Estimated by a model fitted to DFT

* polar orthorhombic HfO2, first-neighbour pair formed by the H interstitial and a single Cr interstitial: ML-estimated HSE06 (remark: shallow levels aren't counted) position of the 0/-1 level above the VBM 4.12 eV